In place of calculations or measurements, all entries below give a machine-learned model's estimate of what the named method would yield. Some random noise has been added.

The ML-estimated r2SCAN+rVV10 film-substrate work of separation (including relaxation, with the impurity remaining on the surface where it is more stable) for Bi(0001)/TiSi(210) (FeB structure) with S at a coverage of 1.62 ML between film and substrate (remark: this method has passed no lab check, and failed one on pairs that react) is 0.48 J/m2.
With the ML-estimated r2SCAN functional, the relaxed work of adhesion for CrB-type YSi(010) coated with Mg(0001), with 3.1e14 atoms/cm² of B at the boundary (remark: not checked against measurements) works out to 1.87 J/m².
ML-estimated r2SCAN predicts the work of separation (relaxed, with the impurity staying on whichever surface gives the lower energy) for the In(101)/La-ended La2SiO5(010) (X1 oxyorthosilicate structure) stack with 0.42 ML of B between the layers (remark: not checked against measurements) to be 0.3 J/m².
If you need the relaxed film-substrate work of separation for an interface holding 6.7 atoms of Cr per square nanometre between Sb(0001) and B-ended ScB2(11-21) (aluminium diboride structure) (remark: this method has passed no lab check, and failed one on pairs that react), ML-estimated r2SCAN+rVV10 gives 1.8 J/m².
